Approximate values from a learned model for materials that may not exist (not simulated directly).

Mg0.48Ti0.4Si0.12Ox glass by ML-r2SCAN meta-GGA (remark: a learned potential made the glass) => estimated bandgap with tail states 3.2 eV
Hg6Cu5Zn4Al5Se20 [I-4, #82] by ML-r2SCAN meta-GGA => B_0 62 GPa
Ca6IrAg5 [Cmmm], (111) surface by ML-r2SCAN meta-GGA => surface energy σ 0.7 J/m2
InWB (0 1 0) [Cmcm, #63] by ML-r2SCAN meta-GGA => electron work function 3.5 eV
Sc4Au3AgO8 (10-11) [R-3m, #166], from the bulk band edges by ML-r2SCAN meta-GGA => E_vac − E_VBM 4.5 eV
WNaKO2F4 [P4/nmm, #129] by ML-r2SCAN, quasi-harmonic to first order => average linear CTE at 300 K (r2SCAN) 32 ppm/K
GaTe [P6_3/mmc, #194] by ML-r2SCAN+rVV10 => isotopically pure average lattice thermal conductivity at 300 K (r2SCAN, BTE) 13 W/(m·K)
Pb(111) on Sn-ended Ti2SnC(0001) (211 MAX structure) by ML-r2SCAN+rVV10 (remark: this method failed a lab check) => reversible work per unit area to separate the interface into two free surfaces 1.1 J/m2
Ga7Ti3 (1 1 -2) [C2/m, #12] by ML-r2SCAN meta-GGA => surface energy σ 1.2 J/m2
trigonal Te(10-10) on orthorhombic CaSnO3(100), fit 2 by ML-r2SCAN+rVV10 with HSE06 band edges => barrier height for holes going from Te to CaSnO3 3.1 eV
Zn5Cu4Sc2 (1 1 0) [Fmmm, #69] by ML-r2SCAN meta-GGA => electron work function 4.1 eV
Cd4Ca3Li6Te7Se3 [C2/m, #12], temperature: 300 by ML-r2SCAN+rVV10 => isotopically pure average lattice thermal conductivity at 300 K (r2SCAN, BTE) 1.8 W/(m·K)
C6H12ClNO2 [P21] by ML-HSE06 hybrid DFT => estimated band-gap energy 6.7 eV
NiTiGeO5 [P-1], (001) surface, from the bulk band edges by ML-HSE06 hybrid DFT => E_vac − E_VBM 7.9 eV
monolayer GaSe on a Mo(111) electrode by ML-r2SCAN+rVV10 => unrelaxed interfacial cleavage energy 2.4 J/m2
EuSi6 [Cmcm, #63] by ML-r2SCAN meta-GGA => plasma frequency 4.1 eV